According to ML-r2SCAN, monoclinic Mg2LiNTe in Cm, monoclinic has a CBM effective mass of 0.28 m_0.